Properties predicted by machine learning for possibly hypothetical materials (not calculations)

crystal, space group, method, bulk modulus [GPa]
rhombohedral Zr5N2Te4, R-3m, ML-r²SCAN+rVV10, 69
hexagonal Al4Zr2Ho3, P63/mcm, ML-r²SCAN, 78